Machine-learning estimates, not calculations

* tetragonal AlInAs<sub>2</sub>(001) [zincblende (100)] on tetragonal Cu<sub>2</sub>CdSiTe<sub>4</sub>(001): surrogate r2SCAN+rVV10 work of separation 0.74 J/m²
* I41/amd BaCu2O2(001) on Fm-3m LiH(100): surrogate r2SCAN+rVV10 work of separation 0.94 J/m²